* Y$_{3}$HfB$_{6}$ (Amm2): ML-DFT (r2SCAN) bulk modulus B$_{0}$ 141 GPa
* BaSnO$_{3}$(110)/Ca$_{4}$Bi$_{2}$O(001) junction: ML-r²SCAN+rVV10 with HSE06 band edges valence band offset (BaSnO$_{3}$ relative to Ca$_{4}$Bi$_{2}$O) -3.5 eV
* lanthanum orthoantimonate (C2/c): ML-r²SCAN+rVV10 modulus of rigidity 59 GPa
* MgO$_{2}$H$_{2}$(0001)/Si(110) junction: ML-r²SCAN+rVV10 with HSE06 band edges valence band offset (MgO$_{2}$H$_{2}$ relative to Si) -0.7 eV
* monolayer SnS on ZrTe2: ML-r²SCAN+rVV10 work per unit area to rigidly separate the interface 0.3 J/m²
* NiIr on amorphous SiO2: ML-DFT (r2SCAN) (remark: a learned potential made the glass) unrelaxed W$_{ad}$ 0.7 J/m²
* Co13Sc15Te16 (R3m): ML-DFT (r2SCAN) modulus of rigidity 56 GPa
* LiTl$_{3}$Sn$_{2}$Br$_{12}$ (P$\bar{1}$): ML-DFT (r2SCAN) hole mass 3.0 m₀
* CaLu$_{2}$ZrSeS$_{5}$ (P1): ML-DFT (r2SCAN) hole mass 0.8 m₀
* KTaW$_{6}$SbO$_{24}$(NO$_{2}$) (R3): ML-r²SCAN+U bulk modulus B$_{0}$ 77 GPa
* BeF$_{2}$(10$\bar{1}$0)/LaYO$_{3}$(001) junction: ML-r²SCAN+rVV10 with HSE06 band edges valence band offset (BeF$_{2}$ relative to LaYO$_{3}$) -4.2 eV
* SmRb3Sb2 (Cmce): ML-r²SCAN+rVV10 bulk modulus B$_{0}$ 15 GPa
* C$_{8}$H$_{10}$BaN$_{2}$O$_{7}$ (C2/c), (110) facet, from the bulk band edges: ML-hybrid DFT (HSE06) VBM depth below vacuum 6.7 eV
* K$_{2}$SrP$_{4}$O$_{12}$ (I$\bar{4}$), oxygen interstitial ($\mathrm{O_{i}}$): ML-r²SCAN with HSE06 band edges (remark: further charges may be stable) (0/+) donor level above the valence band 1.6 eV
* YNi$_{2}$Al$_{2}$ (I4/mmm): ML-DFT (r2SCAN) formation enthalpy -0.6 eV per atom
* CsBiSeS (P2$_{1}$/m): ML-hybrid DFT (HSE06) estimated bandgap 1.8 eV
* YCoGeO$_{5}$ (Pbam), (201) facet: ML-DFT (r2SCAN) VBM depth below vacuum 5.3 eV
* LaGd$_{8}$Y$_{8}$BiO$_{27}$ (C2/m): ML-r²SCANh formation enthalpy -3.7 eV per atom
* In0.3125Ga0.6875As/In0.875Ga0.125P on InAs0.0625P0.9375(001): ML-HSE06 + SOC (remark: this method failed a lab check) conduction band offset (In$_{0.875}$Ga$_{0.125}$P relative to In$_{0.3125}$Ga$_{0.6875}$As) 0.3 eV
* Na$_{4}$Li$_{2}$V$_{2}$CrBr$_{8}$Cl$_{4}$ (P$\bar{1}$): ML-r²SCAN+U conduction-band effective mass 9 m₀
* Y$_{7}$AsS$_{5}$ (P$\bar{3}$m1): ML-DFT (r2SCAN) Drude plasma frequency 2.7 eV
* TmAgSe$_{2}$ (P2$_{1}$2$_{1}$2$_{1}$), hydrogen in an interstitial position ($\mathrm{H_{i}}$), growth conditions giving the lowest defect formation energy: ML-r²SCAN with HSE06 band edges (remark: further charges may be stable) defect formation enthalpy with the Fermi energy at midgap 1.8 eV
* La$_{3}$ZrV$_{12}$ (Im$\bar{3}$m), (110) facet: ML-DFT (r2SCAN) vacuum work function 3.3 eV
* MgZnSnSe$_{4}$ (I$\bar{4}$): ML-r²SCAN+rVV10 bulk modulus B$_{0}$ 37 GPa